Approximate values from a learned model for known or invented materials (not simulated directly):

Ba<sub>3</sub>Sb<sub>2</sub>O in Pbam, No. 55, Cl on the O site; ML-DD-RSH-CAM (remark: further charges may be stable); (+/0) thermodynamic transition level above the valence band edge: 1.0 eV